Surrogate-model predictions

Ga(010) on LiF(110) (rock salt structure) / ML-predicted r2SCAN+rVV10 (remark: this method failed a lab check: a work of adhesion's change between two substrates) / ideal work of separation: 0.37 J m-2